Estimates, from a fitted model

For each compound: ML-estimated elastic constant C11 [GPa]; ML-estimated formation enthalpy [eV/atom]; ML-estimated thermal conductivity [W/(m K)]
V0.99Mg0.01CO3 281, -1.98, 8.1
AgMg0.95Ni0.05F3 149, -2.72, 2.11
Fe0.53Cu0.47 188, 0.12, 84
Mg0.98Co0.02H2O2 158, -1.89, 13.0
SrGe3In4Pd3 129, -0.50, 15.0
Ba6Ho3Au4 39.7, -0.52, 2.51
V0.8Nb0.2 (Im-3m, No. 229) 224, -0.06, 19.0
FeNbMn 279, -0.13, 7.5
Ba4SCl6 55, -2.81, 0.99
CuSiS3 49.0, -0.63, 2.08
PbS2 79, -0.36, 1.46
Ti0.62Ni0.38 (Im-3m, No. 229) 199, -0.30, 6.3
LiNdF4 (I41/a, No. 88) 115, -4.04, 4.26
KNaCl2 44.9, -2.20, 3.85
KSc3F10 152, -4.11, 3.11
YPd 126, -0.86, 47.6
Nb0.952O0.08B1.92 592, -0.79, 78
Lu2Pd2O7 353, -2.11, 4.98
CaCo(CO3)2 204, -2.01, 4.08
Ni3Cr2Si3O12 327, -2.39, 5.2
KBaF3 77, -3.67, 2.42
ZrPt7 347, -0.55, 35.9
Li2Re2Br2O13 64, -1.00, 1.45
ZrBe13 344, -0.20, 57